Estimated by a model fitted to DFT

Formula; Symmetry; System; Theory; Remark; Result
diamond-cubic Si; -; Ta interstitial migration, q = -1; ML-r²SCAN; -; migration barrier 2.31 eV
2H-MoS₂; No. 194; P on the Mo site paired with Zn on the Mo site; estimated HSE; shallow levels aren't counted; (0/-1) acceptor level above the valence band 0.22 eV
InP; F-43m; Ag migration by the vacancy mechanism, zinc-blende, on In's site, paired with a vacancy of In, charge -5; ML-r²SCAN; -; migration barrier 1.69 eV
monoclinic ZrO₂; -; Sn on the Zr site paired with Sn on the Zr site; estimated HSE; -; binding energy (energy released on pairing) for Fermi level at the host's own trapped hole's level 0.03 eV
monoclinic HfO₂; -; As on the O site paired with Mg on the Hf site; ML-estimated HSE; shallow levels aren't counted; (-1/-2) double acceptor level below the conduction band 2.5 eV
hexagonal GaN; -; Ag on the Ga site paired with Zn on the Ga site; surrogate HSE; -; binding energy (energy released on pairing) for Ag_{Ga}⁰ + Zn_{Ga}⁻¹ -> (Ag_{Ga}-Zn_{Ga})⁻¹ 0.23 eV
zinc-blende GaAs; -; Te on the As site paired with Li at an interstitial site; surrogate HSE; -; binding energy (energy released on pairing) for Te_{As}⁺¹ + Liᵢ⁺¹ -> (Te_{As}-Liᵢ)⁺² -0.34 eV
beta-Ga₂O₃; -; Cu on the Ga site paired with an O self-interstitial; ML-HSE; -; binding energy (energy released on pairing) for Cu_{Ga}⁰ + Oᵢ⁺¹ -> (Cu_{Ga}-Oᵢ)⁺¹ 0.83 eV
α-Al₂O₃; -; As on the O site paired with Mg on the Al site; estimated HSE; -; binding energy (energy released on pairing) for As_{O}⁻¹ + Mg_{Al}⁻¹ -> (As_{O}-Mg_{Al})⁻² -0.65 eV
zircon-type HfSiO₄; -; F on the O site paired with S on the O site; ML-estimated HSE; -; binding energy (energy released on pairing) for Fermi energy at the valence band edge -1.19 eV
A-La₂O₃; -; Na on the La site paired with Si on the La site; surrogate HSE; -; binding energy (energy released on pairing) for neutral pair from neutral constituents 4.01 eV
α-SnO; P4/nmm; Cl on O's site next to N on O's site; estimated HSE; -; binding energy (energy released on pairing) for neutral pair from neutral constituents 0.96 eV
4H-SiC; -; Si-vacancy-assisted migration of Si-site N, q = 0; ML-estimated HSE; -; migration barrier 7.13 eV
zinc-blende GaP; -; Lu interstitial migration, q = +1; surrogate r²SCAN; -; migration barrier 1.47 eV
ZrSiO₄; No. 141; Mn on the Si site paired with Re on the Zr site; ML-predicted HSE; shallow levels aren't counted; (+4/+3) transition level above the valence band 0.62 eV
diamond-cubic Ge; Fd-3m; Bi on Ge's site next to La on Ge's site; surrogate HSE; -; binding energy (energy released on pairing) for Bi_{Ge}⁺¹ + La_{Ge}⁺¹ -> (Bi_{Ge}-La_{Ge})⁺² 0.23 eV